Learned estimates of DFT results for real and hypothetical materials

We ran ML-DFT (r2SCAN) on Ag in dilute solid solution in fcc Hf and found that its heat of solution ΔH_sol from the pure element is 0.33 eV.
We ran ML-DFT (r2SCAN) on Co3 In4 La2 Ru1 (P-4m2) and found that its predicted energy gap is 0.00 eV.
When a-(SiO2)0.798(Y2O3)0.156(SrO)0.046 is calculated with ML-DFT (r2SCAN) (remark: a learned potential made the glass), the predicted gap with tail states is 4.70 eV.
When the (201) surface of Ca4Si2O7 (Cmce) is calculated with ML-r2SCAN+U, the surface energy is 0.90 J m-2.
We ran ML-DD-RSH-CAM on the point defect Ge_In in ordered In0.75Ga0.25As (P-43m) (remark: further charges may be stable) and found that its (1+/0) thermodynamic transition level above the valence band edge is 0.64 eV.
We ran ML-hybrid DFT (HSE06) on Mo4 Na6 O30 U3 W2 (I-4) and found that its predicted energy gap is 4.07 eV.
When monolayer HfS2 on Ga(010) is calculated with ML-r2SCAN+rVV10, the ideal work of separation (unrelaxed) is 0.63 J m-2.
When a (01-15) slab of Mg2 Si1 Sn2 Ta5 (R3m) is calculated with an ML model of the study of adsorption in HSE06 (starting from r2SCAN's structures), the hydrogen adsorption energy calculated with the HSE06 hybrid functional is -1.20 eV.
When Ga1 Hf5 Li2 Pd1 S9 (Pmma) is calculated with ML-DFT (r2SCAN), the unscreened plasma frequency ωp from the r²SCAN functional is 2.29 eV.
When Li6Nd2MgOs2O11 (Pmc21) is calculated with ML-DFT (PBEsol) (remark: 4f levels left out), the predicted energy gap is 0.04 eV.
When Ba1 Bi1 K1 O4 (P4/nmm) is calculated with ML-r2SCAN+rVV10, the average electron effective mass is 0.52 m₀.
When MgBe2RhN3 (R3m) is calculated with ML-hybrid DFT (HSE06), the predicted energy gap is 1.66 eV.
When K2RbVF6 (C2/m) is calculated with ML-r2SCAN+U, the formation enthalpy is -3.16 eV per atom.
We ran ML-DFT (r2SCAN) on Al4 Pd1 Y2 Zn3 (P-4m2) and found that its Drude plasma frequency is 5.06 eV.
We ran ML-DFT (r2SCAN) on Bi1 Li4 O12 Po2 V1 (P1) and found that its formation enthalpy is -1.60 eV per atom.
When Tc3Tl deposited on a-Al2O3, interfacial oxygen 7 nm⁻² is calculated with ML-DFT (r2SCAN) (remark: a learned potential made the glass), the work of separation W_sep without relaxation is 1.82 J m-2.
We ran ML-DFT (r2SCAN) on GaHf deposited on a-SiO2 (remark: a learned potential made the glass) and found that its work of separation W_sep without relaxation is 1.03 J m-2.
We ran ML-DD-RSH-CAM on the point defect Ni_Zn in As1 La1 O1 Zn1 (P4/nmm) (remark: further charges may be stable) and found that its (0/1-) thermodynamic transition level above the valence band edge is 0.65 eV.
We ran ML-r2SCAN+rVV10 on amorphous Zr44Ti30Lu15Au11 oxide (remark: a learned potential made the glass) and found that its formation energy relative to the pure elements is -3.40 eV per atom.
We ran ML-r2SCAN+rVV10 on Pd7Se2(001) [P2_1/c] grown on MoP(10-10) [P-6m2], fit 2 (remark: this method failed a lab check) and found that its work of separation W_sep is 2.80 J m-2.
When Bi3Sr deposited on a-Al2O3 is calculated with ML-DFT (r2SCAN) (remark: a learned potential made the glass; this method failed a lab check), the effective metal work function is 3.58 eV.
We ran ML-DFT (r2SCAN) on Ho1 Ni1 S2 (Amm2) (remark: 4f levels left out) and found that its predicted energy gap is 0.00 eV.
When a-Si0.5Ti0.3Sc0.2O1.267N0.422 is calculated with ML-DFT (r2SCAN) (remark: a learned potential made the glass), the predicted gap with tail states is 2.26 eV.
When Hf6Co8Be15 (Fm-3m) is calculated with ML-DFT (r2SCAN), the bulk modulus B is 150 GPa.